| crystal | functional | remark | modulus of elasticity [GPa] |
|---|---|---|---|
| melt-quenched amorphous Ge0.13Te0.21Se0.66 | ML-r2SCAN+rVV10 | a learned potential made the glass | 14.6 |
| melt-quenched amorphous Ge0.1Te0.08Se0.82 | ML-r2SCAN+rVV10 | a learned potential made the glass | 12.9 |
| amorphous Ni71Ag20La9 oxide | ML-r2SCAN+rVV10 | a learned potential made the glass | 83 |
| amorphous La81Si12Al7 oxide | ML-r2SCAN+rVV10 | a learned potential made the glass | 80 |